A fitted model's guesses for known or invented materials (not calculations)

ML-r²SCAN+rVV10 gives a neutral Te vacancy in Bi5CuTe8 [Pmmn] a vacancy-induced change in total magnetic moment of 0.001 μB. ML-r²SCAN+U gives a neutral O vacancy in RaCaCo(PO4)2 [P-1] a vacancy-induced change in total magnetic moment of -0.001 μB. ML-r²SCAN+U predicts that a neutral O vacancy in BiNi2GaP2O10 [P2_1/m] has a vacancy-induced change in total magnetic moment of -0.001 μB. ML-HSE06 gives a neutral O vacancy in AgTlO2 [Pna2_1] a vacancy-induced change in total magnetic moment of -0.004 μB. ML-r2SCAN predicts that a neutral O vacancy in AgTaMoO6 [R3] has a vacancy-induced change in total magnetic moment of 0.010 μB. ML-r2SCAN predicts that a neutral O vacancy in NaCaFeReO6 [P2_1] has a vacancy-induced change in total magnetic moment of -0.003 μB. ML-r²SCAN+U gives a neutral O vacancy in Ti5Tl3Sb3Ru2O20 [P4/nbm] a vacancy-induced change in total magnetic moment of 0.001 μB. ML-r²SCAN+rVV10 gives a neutral O vacancy in Mo5Ir2O12 [C2/m] a vacancy-induced change in total magnetic moment of 0.007 μB. ML-r2SCAN gives a neutral O vacancy in YZrGa4O9 [Pm-3m] a vacancy-induced change in total magnetic moment of -0.009 μB. ML-PBEsol gives a neutral N vacancy in HfVAlN [P6_3mc] a vacancy-induced change in total magnetic moment of 0.004 μB. ML-r2SCAN predicts that a neutral O vacancy in KBS2O8 [P4/ncc] has a vacancy-induced change in total magnetic moment of 0.001 μB. ML-r2SCAN gives a neutral Ga vacancy in Ga5Pd6Au4 [C2/m] a vacancy-induced change in total magnetic moment of 0.000 μB.